Rough figures, taken from calculations and perturbed at random

approximate HSE06 run on HfO4Zr [Pc], La_{Zr}-N_{O} complex, ordered arrangement of the alloy atoms (remark: La_Zr–N_O(+4) has rearranged away from the named sites; La_Zr–N_O(+4) may not be converged) finished: (2+/4+) charge transition level above the VBM = 1.83 eV
approximate HSE06 run on 4H-SiC [P63mc], N on C's site next to interstitial N finished: (0/+) charge transition level above the VBM = 1.05 eV
approximate HSE06 run on zinc-blende InP [F-43m], Be_{In}-P_{In} complex finished: (0/+) charge transition level above the VBM = 0.53 eV
approximate HSE06 run on 2H-WS2 [P63/mmc], Cl on S's site next to a vacancy of W finished: (-/0) charge transition level above the VBM = 0.02 eV
approximate HSE06 run on monoclinic Ga2O3, F_{O}-Li_{Ga} complex finished: (0/+) charge transition level above the VBM = 0.85 eV
approximate HSE06 run on 2H-MoS2 [P63/mmc], Re on Mo's site next to a vacancy of S finished: (-/0) charge transition level above the VBM = 0.19 eV
approximate HSE06 run on tetragonal GeO2, V_{Ge}-H_{i} complex (remark: v_Ge–H_i can rearrange into a lower defect) finished: (3-/2-) charge transition level above the VBM = 1.29 eV
approximate HSE06 run on monoclinic HfO2, Ca_{Hf}-F_{O} complex (remark: at or just beyond a band edge in HSE06) finished: (2-/-) charge transition level above the VBM = 5.75 eV
approximate HSE06 run on β-N4Si3, O_{N}-O_{N} complex (remark: the host may rearrange around O_N–O_N(-2); some electrons of O_N–O_N(-3) may be the host's own) finished: (3-/2-) charge transition level above the VBM = 5.36 eV
approximate HSE06 run on cubic Y2O3 [Ia-3], vacancy of O next to a vacancy of Y finished: (3-/2-) charge transition level above the VBM = 5.75 eV
approximate HSE06 run on monoclinic O2Zr [P2_1/c], C_{O}-Sr_{Zr} complex finished: (2-/-) charge transition level above the VBM = 3.47 eV
approximate HSE06 run on GaInO4Zn [P2/m], V_{Zn}-H_{i} complex, ordered arrangement of the alloy atoms (remark: the host may rearrange around v_Zn–H_i(+2); a lower state of v_Zn–H_i(+2) may be missing; the host may rearrange around v_Zn–H_i(+1)) finished: (+/2+) charge transition level above the VBM = 0.77 eV